Properties predicted by machine learning (not first-principles results):

Formula & Case & Functional & Remark & E_form at the VBM (q = 0) [eV] \\
\hline
double perovskite Ca3TeO6 & point defect Br_{O}, in the growth that favours it most & ML-r²SCAN with HSE06 band edges & further charges may be stable & 3.9 \\